K2MnCl4 (Pnma), (001) surface
functional: ML-r²SCAN+rVV10
ionization potential: 5.84 eV

(001) tetragonal LaCo2Ge2 surface (#129)
functional: ML-GGA-PBEsol
work function: 2.52 eV

rhombohedral Bi3GaSe6 (#160)
functional: ML-HSE06+D3
predicted band gap: 0.67 eV

Si0.9Sc0.1O1.95 glass
functional: an ML model of a learned potential
density: 2.27 g/cm³

Ca0.5Pb0.5Zr0.75Sn0.25O3/BaxPb1−xSnO3 (x = 0.5) on NaNbO3(001)
functional: an ML model of a dielectric-dependent hybrid with spin–orbit coupling
remark: this method failed a lab check
hole barrier from the first layer into the second: 0.91 eV

(001) monoclinic Rb2Cd2TeO6 surface (#12)
functional: ML-r²SCAN
adsorption energy of O by r2SCAN: 2.82 eV

monoclinic Cs3K2Sr2Ta2O8F3 (#12)
functional: ML-r²SCAN+rVV10
shear modulus: 21.9 GPa

triclinic Co4H7O4N7 (#2)
functional: ML-r²SCAN+rVV10
predicted band gap: 0.54 eV

trigonal W2Si3As3Te4 (#158), temperature: 300
functional: ML-r²SCAN+D4
mean lattice thermal conductivity with one isotope of each element at 300 K by the Boltzmann equation in r2SCAN: 31.7 W/(m K)

Sc-ended ScB2(11−21)/V(110) interface
functional: ML-r²SCAN+rVV10
remark: this method failed a lab check
work of separation: 3.26 J/m²

La0.63Nb0.22Ti0.15O1.795 glass
functional: ML-r²SCAN with HSE06's shift
remark: a learned potential made the glass; this method failed a lab check
predicted Tauc gap: 4.63 eV

triclinic K3Na2Dy2PuF16 (#1)
functional: ML-r²SCAN
hole mass: 48 m_e